Estimates for ideal, clean interfaces

With ML-estimated r2SCAN+rVV10, we obtain for Pbcn divanadium carbide (110) with a P4/mbm Hf3Ge2(110) overlayer a work of separation of 4.79 J/m².
With ML-estimated r2SCAN+rVV10, we obtain for C2/m tantalum diantimonide (20-1) with a Fd-3m ZrW2(110) overlayer a work of separation of 3.26 J/m².
With ML-estimated r2SCAN+rVV10, we obtain for I4/mmm Gd2BiO2(101) with a Pnma platinum silicide (100) overlayer a work of separation of 1.73 J/m².
Calculations on Al3Sc(111) on NaTaO3(010) (orthorhombic perovskite structure) with ML-estimated r2SCAN+rVV10 (remark: this method failed a lab check: a work of adhesion's change between two substrates) yield a work of separation of 0.84 J/m².
Calculations on Pnma Ru2Si(010) on R-3 ZnPtF6(01-12) with ML-estimated r2SCAN+rVV10 (remark: this method failed a lab check: work of separation) yield a work of separation of 1.22 J/m².
With ML-estimated r2SCAN+rVV10, we obtain for R-3m barium hexafluorotitanate (10-10) with a Pm-3m LuMg(100) overlayer (remark: this method failed a lab check: work of separation) a work of separation of 1.73 J/m².
With ML-estimated r2SCAN+rVV10, we obtain for F-43m copper(I) iodide (111)A with a Pnma SrCaGe(001) overlayer a work of separation of 0.82 J/m².
Calculations on Fm-3m palladium(100) with a Fm-3m indium monotelluride (100) overlayer with ML-estimated r2SCAN+rVV10 yield a work of separation of 2.36 J/m².
With ML-estimated r2SCAN+rVV10, we obtain for P41212 tellurium dioxide (100) with a C2/m Hf2Te(100) overlayer (remark: this method failed a lab check: work of separation) a work of separation of 2.68 J/m².
With ML-estimated r2SCAN+rVV10, we obtain for P-6m2 ZrTe(10-11) on Pmmn CuTe(001) a work of separation of 1.26 J/m².
Calculations on Fddd RuGa2(010) with a P4/mcc niobium tetratelluride (111) overlayer with ML-estimated r2SCAN+rVV10 (remark: this method failed a lab check: work of separation) yield a work of separation of 1.73 J/m².
Calculations on P63/mmc Mo2GaC(0001) with a R-3c LaCuO3(01-12) overlayer with ML-estimated r2SCAN+rVV10 yield a work of separation of 5.88 J/m².
Calculations on I4/mcm dinickel boride (110) with a P63/mmc samarium(0001) overlayer with ML-estimated r2SCAN+rVV10 yield a work of separation of 3.93 J/m².
With ML-estimated r2SCAN+rVV10, we obtain for Fm-3m HfN(100) on Ibam SiSe2(110) (remark: this method failed a lab check: work of separation) a work of separation of 0.75 J/m².
Calculations on F-43m zinc sulfide (110) with an Im-3m potassium(110) overlayer with ML-estimated r2SCAN+rVV10 (remark: this method failed a lab check: work of separation) yield a work of separation of 0.51 J/m².
Calculations on P-31c Ti3O(0001) with a P63/mmc nickel arsenide (10-10) overlayer with ML-estimated r2SCAN+rVV10 yield a work of separation of 3.72 J/m².
With ML-estimated r2SCAN+rVV10, we obtain for Pm-3m NdZn(110) with a P6/mmm NbAu2(10-11) overlayer a work of separation of 2.9 J/m².
With ML-estimated r2SCAN+rVV10, we obtain for Ibam Ba2ZnAs2(010) with a Fm-3m platinum(110) overlayer (remark: this method failed a lab check: work of separation) a work of separation of 2.21 J/m².
With ML-estimated r2SCAN+rVV10, we obtain for Fm-3m CoSi2(111) on Pm-3m MgPd(100) a work of separation of 3.45 J/m².
Calculations on F-43m gallium arsenide (100) with a Pnma platinum silicide (100) overlayer with ML-estimated r2SCAN+rVV10 (remark: this method failed a lab check: work of separation) yield a work of separation of 1.91 J/m².
With ML-estimated r2SCAN+rVV10, we obtain for I4/mcm strontium disulfide (001) with a Fm-3m gold(100) overlayer (remark: this method failed a lab check: work of separation) a work of separation of 1.41 J/m².
Calculations on R-3m gallium germanium telluride (0001) with an I-42d silver gallium selenide (101) overlayer with ML-estimated r2SCAN+rVV10 yield a work of separation of 0.22 J/m².
With ML-estimated r2SCAN+rVV10, we obtain for Pmn21 tungsten ditelluride (001) with a P6/mmm magnesium diboride (10-11) overlayer a work of separation of 0.54 J/m².
With ML-estimated r2SCAN+rVV10, we obtain for I-42d cadmium germanium arsenide (100) with a R-3m PdCoO2(01-12) overlayer (remark: this method failed a lab check: work of separation) a work of separation of 1.17 J/m².